Within ML-HSE06+SOC, In0.875Al0.125As/In0.25Al0.625Ga0.125As0.3125Sb0.6875 on GaSb(001) (remark: this method failed a lab check) is found to have an electron barrier from the first layer into the second of 1.01 eV.
Within ML-HSE06+SOC, Cd0.125Zn0.875O/Mg0.0625Cd0.0625Zn0.875O on Al0.625Ga0.375N(0001) (remark: this method failed a lab check) is found to have an electron barrier from the first layer into the second of 0.26 eV.
Within ML-HSE06+SOC, an AlGaAs (Al fraction 0.6875)/In<sub>0.25</sub>Al<sub>0.75</sub>As<sub>0.5625</sub>Sb<sub>0.4375</sub> heterostructure, pseudomorphic on Si<sub>0.09375</sub>Ge<sub>0.90625</sub>(001) (remark: this method failed a lab check) is found to have an electron barrier from the first layer into the second of -0.14 eV.
an InGaAs (In fraction 0.8125)/GaAsSb (Sb fraction 0.5) heterostructure, pseudomorphic on GaAs(001) was studied in ML-HSE06+SOC (remark: this method failed a lab check), where its electron barrier from the first layer into the second equals 0.74 eV.
Within ML-HSE06+SOC, Al0.5Ga0.5N/In0.125Al0.875N on AlN(0001) (remark: this method failed a lab check) is found to have an electron barrier from the first layer into the second of -0.06 eV.
a ZnCdSe (Zn fraction 0.5625)/In<sub>0.1875</sub>Al<sub>0.8125</sub>As<sub>0.75</sub>Sb<sub>0.25</sub> heterostructure, pseudomorphic on GaAs(110) was studied in ML-HSE06+SOC (remark: this method failed a lab check), where its electron barrier from the first layer into the second equals 0.34 eV.
a GaAsSb (Sb fraction 0.75)/InAlAs (In fraction 0.4375) heterostructure, pseudomorphic on InP(001) was studied in ML-HSE06+SOC (remark: this method failed a lab check), where its electron barrier from the first layer into the second equals -0.06 eV.
a cadmium selenide/cadmium telluride heterostructure, pseudomorphic on CdTe(001) was studied in ML-HSE06+SOC (remark: this method failed a lab check), where its electron barrier from the first layer into the second equals 0.65 eV.
Al0.5Ga0.5As/In0.3125Ga0.6875As0.5P0.5 on GaAs(001) was studied in ML-HSE06+SOC (remark: this method failed a lab check), where its electron barrier from the first layer into the second equals -0.38 eV.
Within ML-HSE06+SOC, a mercuric oxide/gallium nitride heterostructure, pseudomorphic on GaN(0001) (remark: this method failed a lab check) is found to have an electron barrier from the first layer into the second of 1.19 eV.
Within ML-HSE06+SOC, In0.5625Ga0.4375P/In0.5625Al0.4375P on InP(110) (remark: this method failed a lab check) is found to have an electron barrier from the first layer into the second of 0.38 eV.
InP/Al0.625Ga0.375As0.8125Sb0.1875 on In0.75Ga0.25P(110) was studied in ML-HSE06+SOC (remark: this method failed a lab check), where its electron barrier from the first layer into the second equals 0.51 eV.
Within ML-HSE06+SOC, Hg0.1875Mg0.8125S0.4375Se0.1875Te0.375/In0.5Ga0.5As on CdS(001) (remark: this method failed a lab check) is found to have an electron barrier from the first layer into the second of -0.58 eV.
AlP0.875Sb0.125/In0.125Ga0.875As0.5625P0.4375 on AlAs(001) was studied in ML-HSE06+SOC (remark: this method failed a lab check), where its electron barrier from the first layer into the second equals 0.34 eV.
a SiGe (Ge fraction 0.4375)/GaAsP (P fraction 0.0625) heterostructure, pseudomorphic on Ge(110) was studied in ML-HSE06+SOC (remark: this method failed a lab check), where its electron barrier from the first layer into the second equals 0.18 eV.
a GaPSb (Sb fraction 0.5625)/CdMgS (Cd fraction 0.8125) heterostructure, pseudomorphic on GaSb(001) was studied in ML-HSE06+SOC (remark: this method failed a lab check), where its electron barrier from the first layer into the second equals -0.20 eV.